Estimated by a model fitted to DFT

Crystal, System, Method, Remark, Result
monoclinic HfO2, Sr–Mn defect pair (Sr(Hf)–Mn(i)), ML-DFT-HSE06, shallow levels aren't counted, charge-state transition level (+1/+2) referenced to the VBM 1.98 eV
3C-SiC, Ag–Co defect pair (Ag(Si)–Co(i)), ML-estimated DFT-HSE06, shallow levels aren't counted, charge-state transition level (0/+1) referenced to the VBM 0.34 eV